## Sn(100) on TaN-ended Ta2N(−12−11) (ε-Fe2N structure)
ML-r2SCAN+rVV10 results
remark: this method failed a lab check
W_sep: 2.40 J/m^2

## Si-terminated RuSi(111) covered by Ni(001)
ML-r2SCAN+rVV10 results
remark: this method failed a lab check
W_sep: 3.95 J/m^2

## NbB(010) covered by Nb(110)
ML-r2SCAN+rVV10 results
remark: this method failed a lab check
W_sep: 4.59 J/m^2

## baddeleyite-structured HfO2(−111) covered by TiN(001)
ML-r2SCAN+rVV10 results
remark: this method failed a lab check
W_sep: 1.26 J/m^2

## Al(001) on CeO2(111) (fluorite structure)
ML-r2SCAN+rVV10 results
remark: this method failed a lab check
W_sep: 1.83 J/m^2

## Mo2C(110) covered by Cd(0001)
ML-r2SCAN+rVV10 results
remark: this method failed a lab check
W_sep: 2.43 J/m^2

## B-terminated Ta2B(001) covered by Rh(111)
ML-r2SCAN+rVV10 results
remark: this method failed a lab check
W_sep: 5.41 J/m^2

## N-terminated Ta2N(−12−11) covered by Ga(010)
ML-r2SCAN+rVV10 results
remark: this method failed a lab check
W_sep: 2.45 J/m^2

## baddeleyite-structured ZrO2(−111) covered by Zr(0001)
ML-r2SCAN+rVV10 results
remark: this method failed a lab check
W_sep: 2.34 J/m^2

## MoO2(010) covered by Rh(001)
ML-r2SCAN+rVV10 results
remark: this method failed a lab check
W_sep: 2.23 J/m^2

## CaCO3(10−14) covered by Al(111)
ML-r2SCAN+rVV10 results
remark: this method failed a lab check
W_sep: 0.49 J/m^2

## Sc(0001) on NiSi(011) (MnP structure)
ML-r2SCAN+rVV10 results
remark: this method failed a lab check
W_sep: 3.85 J/m^2